Approximate values from a learned model.

| formula | symmetry | case | method | remark | result |
|---|---|---|---|---|---|
| (110)-oriented Nb₂ZnB₂ surface | P4/mnc | - | ML-DFT (r2SCAN) | - | surface energy 2.75 J/m2 |
| Tl(0001) in contact with NaTaO₃(010) | - | - | ML-r2SCAN+rVV10 | this method failed a lab check | work of separation 0.40 J/m² |
| Co₉Cu₆Ni₆S₂₈ | Pm | - | ML-DFT (r2SCAN) | - | phonon-limited resistivity at 300 K 83 μΩ cm |
| Ra₃NBr₃ | P2₁/m | Co-for-N substitution | ML-r2SCAN with HSE06 band edges | further charges may be stable | transition level above valence band (+1/0) 1.32 eV |
| BiGa(SeO3)3 | P212121 | - | ML-HSEsol | - | estimated band gap 5.02 eV |
| Be₇Cd₉In₂Te₁₉ | P1 | - | ML-r2SCAN+D4 | - | energy of formation -0.47 eV/atom |
| bilayer NiTe | - | - | ML-r2SCAN+rVV10 | this method failed a lab check | work of separation 0.607 J/m² |
| Sc₅Si₃/Si(100) interface, with Sn segregated at the interface | - | - | ML-r2SCAN with HSE06 band edges | this method failed a lab check | electron barrier 0.19 eV |
| ScIrAs | F-43m | (111) surface | an ML model of the study of adsorption in HSE06+D4 (starting from r2SCAN's structures) | - | adsorption energy of CO by HSE06+D4 -2.29 eV |
| (101)-oriented Hf₂CoGa surface | P2₁/m | - | ML-DFT (r2SCAN) | - | adsorption energy of C by r2SCAN 1.15 eV |
| Sc₂NiCu | P2₁/m | - | ML-DFT (r2SCAN) | - | energy of formation -0.35 eV/atom |
| CuPd(110) in contact with Mg-terminated KMgF₃(001) | - | - | ML-r2SCAN+rVV10 | this method failed a lab check | work of separation 0.60 J/m² |
| BaTiO₃–NaTaO₃ heterointerface, coherently strained to (001)-oriented KTaO₃ | - | - | an ML model of a dielectric-dependent hybrid + SOC | this method failed a lab check | hole barrier from the first layer into the second 0.38 eV |
| (Sr,Th)Ox-inserted amorphous SiO₂/HfO₂ (inserted cations: 50% Sr, 50% Th) | - | - | ML-DFT (r2SCAN) | a learned potential made the glass; this method failed a lab check; the HfO2 is largely crystalline | threshold shift -0.797 V |
| Au(100)/single-layer HfS₂ contact | - | - | ML-r2SCAN+rVV10 | - | unrelaxed work of separation 0.63 J/m² |
| Os(0001) in contact with Sn-terminated Zr₂SnC(0001) | - | - | ML-r2SCAN+rVV10 | this method failed a lab check | work of separation 3.53 J/m² |
| Mg₂AlCu₅Au | C2/m | - | ML-DFT (PBEsol) | - | estimated band gap 0.00 eV |
| LaGd₃Al₂Sb₂O₁₄ | Imma | - | ML-r2SCAN, with HSE06's ε∞ | - | static permittivity 20.2 |
| NiBi2 on In2AsP(001) | - | - | ML-r2SCAN with HSE06 band edges | this method failed a lab check | electron barrier 0.02 eV |
| YSF(0001) [P6₃/mmc] on top of AgCd₂GaS₄(110) [Pmn2₁] | - | - | ML-r2SCAN+rVV10 with HSE06 band edges | - | valence offset (film less substrate) -0.54 eV |
| (310)-oriented CaMgCuP₂O₈ surface | C2/m | from the bulk band edges | ML-DFT (r2SCAN) | - | ionization energy 7.07 eV |
| Ca₃Y₂Al₄ | C2/m | - | ML-DFT (r2SCAN) | - | plasma frequency 2.09 eV |
| KNbTeO₆ | P3̄1c | at T = 300 K | ML-DFT (r2SCAN) | - | isotopically pure lattice thermal conductivity 3.20 W/(m K) |
| barium cyanamide (BaCN₂) | Pnma | (011) surface plane, from the bulk band edges | ML-DFT (r2SCAN) | - | ionization energy 4.19 eV |